The following values are all machine-learning estimates of the named functional's results, rather than calculations or measurements. Some random noise has been added.

The ML-estimated r2SCAN result for the relaxed work of separation of Cu(111) in contact with Co2Si-type Ni2Si(210) across an interface containing Cl at 0.55 monolayer coverage (remark: not checked against measurements) is about 0.68 J/m2.
System: TiAl(101) on olivine-type BeAl2O4(101) with a sheet density of 6.2e14 C atoms per cm² trapped beneath the film (remark: not checked against measurements); functional: ML-estimated r2SCAN; interfacial work of separation: 1.6 J/m².
For the relaxed work of separation (impurity left on the energetically preferred surface) for FeB-type TiSi(110) covered first with an amount of F equivalent to 0.59 ML and then with Rh(111) (remark: not checked against measurements), the ML-estimated r2SCAN value is 2.25 J/m2.
Note on the CoAl(110)/rock salt-type MgO(001) junction incorporating 3.8e14 atoms/cm² of Cl (remark: not checked against measurements): work of separation (relaxed separated slabs minus the joined interface, per unit area, with the impurity on its preferred side) with ML-estimated r2SCAN is 0.1 J/m².
Going by ML-estimated r2SCAN+rVV10, the relaxed interfacial work of separation for the interface between Al3Sc(111) and B-ended HfB2(0001) (aluminium diboride structure) containing Cl at a coverage of 0.81 ML (remark: this method has passed no lab check, and failed one on pairs that react) should be 0.8 J/m2.
Our ML-estimated r2SCAN+rVV10 estimate of the relaxed work of separation (cost per unit area of detaching the film, with the impurity on the more favourable face) for In(101) bonded to B-type pentoxide-type Ta2O5(111) with 8.0 B atoms per square nanometre in between (remark: this method failed a lab check: a work of adhesion's change between two substrates) is 0.73 J/m2.
The ML-estimated r2SCAN+rVV10 value of the work of separation for Al(111) in contact with calcium hexaboride-type LaB6(111) across an interface containing S at a coverage of 0.69 ML (remark: this method has passed no lab check, and failed one on pairs that react) is 0.7 J/m².
We report the ML-estimated r2SCAN relaxed separation work (lower of the values for leaving the impurity on the film or on the substrate) for Na(110)/TaN-ended TaN(0001) (ε-TaN structure) with 7.5e14 atoms/cm² of S between film and substrate (remark: not checked against measurements) as 1.75 J/m².
For the Cu(001)-on-V2C(111) (ζ-Fe2N structure) interface carrying 10.1 F atoms per square nanometre (remark: not checked against measurements), the ML-estimated r2SCAN impurity-modified work of separation is 0.3 J/m².
The predicted relaxed adhesion energy (work per area to split the interface, minimized over which surface keeps the impurity) for NiAl(110)/NiSi2(110) (fluorite structure) with O at a dose of 7.8e14 cm^-2 between film and substrate (remark: not checked against measurements), using ML-estimated r2SCAN, is about 0.8 J/m².
As for Pd(001) on In2O3(110) (bixbyite structure) with 1.1e15 atoms/cm² of S between them (remark: not checked against measurements), the relaxed separation work with ML-estimated r2SCAN comes out at 0.37 J/m².
Based on ML-estimated r2SCAN, the work of separation (relaxed, with the impurity staying on whichever surface gives the lower energy) for the Ir(111)/MoB2(10-14) (rhombohedral MoB2 structure) boundary decorated with a sheet density of 2.9e14 B atoms per cm² (remark: not checked against measurements) is estimated at 4.0 J/m².
ML-estimated r2SCAN predicts the relaxed interfacial work of separation for the Cr(110)/ZnO(10-10) (wurtzite structure) junction incorporating F impurities at 1.3e15 cm⁻² (remark: not checked against measurements) to be about 0.3 J/m².
The predicted work of separation (relaxed, with the impurity staying on whichever surface gives the lower energy) for the Pt(111)/Pt-ended PtCoO2(0001) (delafossite structure) interface with S at 0.86 monolayer coverage (remark: this method has passed no lab check, and failed one on pairs that react), using ML-estimated r2SCAN+rVV10, is about 1.7 J/m2.
The relaxed separation work that ML-estimated r2SCAN assigns to Rh(001)/HfO2(-111) (baddeleyite structure) with B at a dose of 1.3e15 cm^-2 between film and substrate (remark: not checked against measurements) is about 0.79 J/m².
For a system consisting of RuAl(110) on VC(001) (rock salt structure) with Mg impurities at 1.3e15 cm⁻² trapped beneath the film (remark: not checked against measurements), the ML-estimated r2SCAN relaxed interfacial work of separation is about 2.31 J/m2.
